Estimates for ideal, clean interfaces

Compound; Theory; Work of separation [J/m2]
film of Ti₆Ge₅(010) [Ibam] on NbGa₃(112) [I4/mmm]; surrogate r²SCAN+rVV10; 2.77
film of CuAl(101̄) [C2/m] on ScPd₃(100) [Pm3̄m]; surrogate r²SCAN+rVV10; 3.81